Machine-learning estimates, not calculations

Calculations on P4/mmm NbRu(101) on P42/mnm ZnF2(110) with ML-predicted r2SCAN+rVV10 (remark: this method failed a lab check: work of separation) yield a work of separation of 1.5 J m⁻².

With ML-predicted r2SCAN+rVV10, we obtain for P42/mnm ZnF2(100) on Fm-3m ThO2(110) a work of separation of 0.8 J m⁻².

With ML-predicted r2SCAN+rVV10, we obtain for P63/mmc Tc(10-10) on R32 Ni3Se2(10-11) a work of separation of 2.8 J m⁻².

Calculations on Cu(001) on TiO2(110) (brookite structure) with ML-predicted r2SCAN+rVV10 (remark: this method failed a lab check: a work of adhesion's change between two substrates) yield a work of separation of 0.9 J m⁻².

With ML-predicted r2SCAN+rVV10, we obtain for ScNi₂(111)/Ti₂AlN(0001) a work of separation of 4.9 J m⁻².

Calculations on P63/mmc Na3Sb(0001) on R-3 La4Ti3O12(01-12) with ML-predicted r2SCAN+rVV10 yield a work of separation of 1.3 J m⁻².

With ML-predicted r2SCAN+rVV10, we obtain for P4/mmm NbRu(101) on Fm-3m ScS(100) a work of separation of 2 J m⁻².

With ML-predicted r2SCAN+rVV10, we obtain for PtSe₂(0001)/Sc₃InN(100) a work of separation of 1.9 J m⁻².

Calculations on P-3m1 Pr2O3(0001) on R-3 MgTiO3(0001) with ML-predicted r2SCAN+rVV10 yield a work of separation of 1.2 J m⁻².

Calculations on I4/mmm Y2BiO2(101) on P4/mmm TiAl(110) with ML-predicted r2SCAN+rVV10 yield a work of separation of 1.5 J m⁻².

With ML-predicted r2SCAN+rVV10, we obtain for the interface between TiAl(101) and SnO(001) (remark: this method failed a lab check: a work of adhesion's change between two substrates) a work of separation of 1 J m⁻².

Calculations on the interface between Rh(001) and NaTaO₃(010) with ML-predicted r2SCAN+rVV10 (remark: this method failed a lab check: a work of adhesion's change between two substrates) yield a work of separation of 0.9 J m⁻².